Values estimated by a neural network

ML-r²SCAN with HSE06 band edges run on Rb2Se [Pnma], Rb vacancy (remark: further charges may be stable) finished: trap level Et − Ev (0/−) = 0.82 eV
ML-r²SCAN run on beta-tungsten, single tin impurity atom finished: solution enthalpy referenced to the pure solute element = 1.64 eV
ML-r²SCAN run on Cs2Sm2GaAgF12 [R3] finished: E_form = -3.45 eV atom⁻¹
ML-r²SCAN run on SrCdGeO4 [Pnma] finished: isotopically pure average lattice thermal conductivity at 300 K (r2SCAN, BTE) = 3.7 W/mK
an ML model of a learned potential run on glassy S0.41Te0.34Si0.25 finished: density (d) = 3.08 g/cm3
ML-r²SCAN+U run on Na2TiV4O9 [P21/c] finished: bulk modulus K = 125 GPa
ML-HSE06 run on Ag3Cd2Cl2F5 [I4/mmm] finished: estimated energy band gap = 2.55 eV
ML-r²SCAN run on Ba3SrLa6Sc2Te8 [P2/m] finished: estimated energy band gap = 0.00 eV
ML-r²SCAN run on LaIr3Ga2 [P6/mmm], neutral Ga monovacancy (V_Ga), in the gallium-rich limit finished: defect formation enthalpy ΔHf = 2.21 eV
ML-r²SCAN and HSE06 run on CdB2S4O16 [Pc] finished: ε∞ = 2.41
ML-r²SCAN+rVV10 run on RbF(100) [Fm-3m] on Ho2O3(110) [Ia-3] (remark: this method failed a lab check) finished: work of separation (WoS) = 0.83 J/m^2
an ML model of the study of adsorption in HSE06+D4 (starting from r²SCAN's structures) run on CaNiO2 [I4mm], (110)-oriented surface finished: CO adsorption energy (HSE06+D4) = -0.94 eV